Surrogate-model predictions

1. Ga2O3 (space group C2/m), vanadium migration by the interstitial mechanism, β-phase, charge +2: estimated DFT-HSE06 migration barrier 0.97 eV
2. hafnium(IV) silicate (space group I4_1/amd), diffusion of interstitial Pd, zircon-type, singly positive: ML-estimated DFT-r2SCAN migration barrier 0.44 eV
3. YOF (space group R-3m), Re migration by the vacancy mechanism, rhombohedral, on Y's site, paired with a vacancy of Y, charge -1: ML-estimated DFT-HSE06 migration barrier 3.54 eV
4. SnO (space group P4/nmm), S migration by the vacancy mechanism, tetragonal, on O's site, paired with a vacancy of O, charge 0: ML-DFT-r2SCAN migration barrier 2 eV
5. indium sesquioxide (space group Ia-3), vacancy-mediated C diffusion on the O sublattice, bixbyite, net charge 0: surrogate DFT-r2SCAN migration barrier 1.99 eV
6. SiO2 (space group P3221), N migration by the interstitial mechanism, α-quartz, charge 0: estimated DFT-HSE06 migration barrier 1.42 eV
7. MgO (space group Fm-3m), N migration by the interstitial mechanism, rock-salt, charge 0: ML-predicted DFT-r2SCAN migration barrier 1.49 eV
8. hafnium zirconate (space group Pc), diffusion of interstitial Cu, ordered ferroelectric, singly positive: ML-predicted DFT-HSE06 migration barrier 1.24 eV
9. yttrium(III) oxide (space group Ia-3), diffusion of interstitial Co, bixbyite, net charge 0: surrogate DFT-r2SCAN migration barrier 0.75 eV
10. scandium(III) oxide (space group Ia-3), vacancy-mediated As diffusion on the Sc sublattice, bixbyite, triply negative: surrogate DFT-r2SCAN migration barrier 2.46 eV
11. boron monoarsenide (space group F-43m), vacancy-mediated Ti diffusion on the B sublattice, zinc-blende, singly negative: ML-predicted DFT-HSE06 migration barrier 3.8 eV
12. AlN (space group P63mc), Cl migration by the vacancy mechanism, wurtzite, on N's site, paired with a vacancy of N, charge +3: estimated DFT-r2SCAN migration barrier 4.52 eV